Surrogate-model predictions

| Crystal | Space group | System | Theory | Result |
|---|---|---|---|---|
| monoclinic HfO2 | - | interstitial N complexed with interstitial Cu | ML-hybrid DFT (HSE06) | binding energy (positive if they attract) (Cu_i(+2) + N_i(+1) → Cu_i–N_i(+3)) -0.03 eV |
| zinc-blende GaP | F-43m | Se incorporated on the P sublattice complexed with Mn incorporated on the Ga sublattice | estimated hybrid DFT (HSE06) | binding energy (positive if they attract) (Mn_Ga(-1) + Se_P(+1) → Mn_Ga–Se_P(0)) 0.72 eV |
| beta-Ga2O3 | - | Ga vacancy complexed with Ca incorporated on the Ga sublattice | ML-predicted hybrid DFT (HSE06) | binding energy (positive if they attract) (Ca_Ga(-1) + v_Ga(-2) → Ca_Ga–v_Ga(-3)) -0.2 eV |
| hexagonal La2O3 | P-3m1 | Na on La's site next to interstitial La | estimated hybrid DFT (HSE06) | binding energy (positive if they attract) (Na_La(-2) + La_i(+3) → Na_La–La_i(+1)) 1.76 eV |
| wurtzite GaN | - | Na incorporated on the Ga sublattice complexed with C incorporated on the Ga sublattice | ML-estimated hybrid DFT (HSE06) | binding energy (positive if they attract) (between neutral defects) 4.46 eV |
| 2H-MoS2 | P63/mmc | In on Mo's site next to Se on S's site | ML-estimated hybrid DFT (HSE06) | binding energy (positive if they attract) (In_Mo(-1) + Se_S(0) → In_Mo–Se_S(-1)) -0.03 eV |
| HfZrO4 | Pc | Cu on Hf's site next to N on O's site, an ordered alloy | ML-estimated hybrid DFT (HSE06) | binding energy (positive if they attract) (Cu_Hf(-2) + N_O(+3) → Cu_Hf–N_O(+1)) 2.89 eV |
| c-Si | - | Si self-interstitial complexed with interstitial Mn | surrogate hybrid DFT (HSE06) | binding energy (positive if they attract) (Mn_i(0) + Si_i(-1) → Mn_i–Si_i(-1)) 2.33 eV |
| 4H-SiC | - | interstitial F complexed with Cl incorporated on the Si sublattice | ML-hybrid DFT (HSE06) | binding energy (positive if they attract) (between neutral defects) 3.83 eV |
| θ-Al2O3 | C2/m | interstitial H complexed with As incorporated on the O sublattice | ML-hybrid DFT (HSE06) | binding energy (positive if they attract) (Fermi level at the conduction band's bottom) -0.31 eV |
| wurtzite AlN | - | interstitial Cl complexed with P incorporated on the N sublattice | ML-estimated hybrid DFT (HSE06) | binding energy (positive if they attract) (P_N(0) + Cl_i(+1) → P_N–Cl_i(+1)) 0.6 eV |
| zinc-blende AlAs | F-43m | interstitial vanadium complexed with Ag incorporated on the Al sublattice | ML-predicted hybrid DFT (HSE06) | binding energy (positive if they attract) (between neutral defects) 2.68 eV |
| bixbyite In2O3 | - | La incorporated on the In sublattice complexed with Cl incorporated on the O sublattice | ML-hybrid DFT (HSE06) | binding energy (positive if they attract) (Fermi level at the conduction band's bottom) -0.02 eV |
| InGaZnO4 | P2/m | N incorporated on the O sublattice complexed with Cd incorporated on the Zn sublattice, ordered alloy structure | surrogate hybrid DFT (HSE06) | binding energy (positive if they attract) (Cd_Zn(0) + N_O(-1) → Cd_Zn–N_O(-1)) 0.02 eV |
| zinc-blende GaAs | F-43m | interstitial C next to interstitial H | ML-hybrid DFT (HSE06) | binding energy (positive if they attract) (C_i(-1) + H_i(+1) → C_i–H_i(0)) 1.87 eV |
| ZrSiO4 | I4_1/amd | S incorporated on the O sublattice complexed with Ba incorporated on the Si sublattice | surrogate hybrid DFT (HSE06) | binding energy (positive if they attract) (between neutral defects) 2.34 eV |
| diamond-cubic Ge | - | interstitial C complexed with P on a lattice site | ML-predicted hybrid DFT (HSE06) | binding energy (positive if they attract) (Fermi level at mid-gap) 0.59 eV |
| HfSiO4 | I4_1/amd | Nb incorporated on the Si sublattice complexed with Ba incorporated on the Hf sublattice | ML-predicted hybrid DFT (HSE06) | binding energy (positive if they attract) (Ba_Hf(-2) + Nb_Si(0) → Ba_Hf–Nb_Si(-2)) 0.32 eV |
| beta-Si3N4 | - | C incorporated on the Si sublattice complexed with C incorporated on the Si sublattice | ML-predicted hybrid DFT (HSE06) | binding energy (positive if they attract) (Fermi level at the valence band's top) 0.97 eV |
| alpha-quartz GeO2 | - | Ga incorporated on the Ge sublattice complexed with Ba incorporated on the Ge sublattice | ML-hybrid DFT (HSE06) | binding energy (positive if they attract) (Ba_Ge(-1) + Ga_Ge(-1) → Ba_Ge–Ga_Ge(-2)) 0.16 eV |
| alpha-quartz SiO2 | - | Hf incorporated on the Si sublattice complexed with Ca incorporated on the Si sublattice | ML-estimated hybrid DFT (HSE06) | binding energy (positive if they attract) (Ca_Si(-1) + Hf_Si(0) → Ca_Si–Hf_Si(-1)) 0.51 eV |
| ZB InP | - | interstitial F complexed with Mg incorporated on the In sublattice | ML-hybrid DFT (HSE06) | binding energy (positive if they attract) (Mg_In(-1) + F_i(-1) → Mg_In–F_i(-2)) -0.13 eV |
| sinoite (Si2N2O) | - | N vacancy complexed with Hf incorporated on the Si sublattice | ML-predicted hybrid DFT (HSE06) | binding energy (positive if they attract) (Hf_Si(0) + v_N(+3) → Hf_Si–v_N(+3)) 1.05 eV |
| C | Fd-3m | interstitial Cl complexed with the C self-interstitial | ML-hybrid DFT (HSE06) | binding energy (positive if they attract) (C_i(0) + Cl_i(0) → C_i–Cl_i(0)) 4.43 eV |